Surrogate-model predictions

surrogate r2SCAN+rVV10 gives Rh(111) (Fm-3m) on top of KBr(100) (Fm-3m) (remark: this method failed a lab check: work of separation) an interfacial work of separation of 0.53 J m⁻².
surrogate r2SCAN+rVV10 gives P63/mmc Ta2AlC(0001) on Pm-3m ZrIr3(100) an interfacial work of separation of 7.07 J m⁻².
surrogate r2SCAN+rVV10 gives Pm-3m TiTc(100) on I-4 Cu2ZnSnS4(001) (remark: this method failed a lab check: work of separation) an interfacial work of separation of 3.3 J m⁻².
surrogate r2SCAN+rVV10 gives SrNbO₃(100) (Pnma) on top of TiAl(001) (P4/mmm) an interfacial work of separation of 2.82 J m⁻².
surrogate r2SCAN+rVV10 predicts that Mo₂GaC(10-12) (P6₃/mmc) on top of TiS₂(0001) (P-3m1) (remark: this method failed a lab check: work of separation) has an interfacial work of separation of 1.57 J m⁻².
surrogate r2SCAN+rVV10 predicts that Mo₂N(001) (anti-anatase type) with a Tl(0001) overlayer (remark: this method has passed no lab check, and failed one on pairs that react) has an interfacial work of separation of 1.61 J m⁻².
surrogate r2SCAN+rVV10 predicts that Pm-3m YMg(100) on Pnma Cr3C2(100) has an interfacial work of separation of 3.66 J m⁻².
surrogate r2SCAN+rVV10 predicts that PdHg(101) (P4/mmm) on top of InF₃(10-14) (R-3c) (remark: this method failed a lab check: work of separation) has an interfacial work of separation of 0.78 J m⁻².